* LaZn (110)/Cu2GeSe3 (010) interface: ML-r2SCAN+rVV10 (remark: this method failed a lab check) W_sep 2.3 J/m^2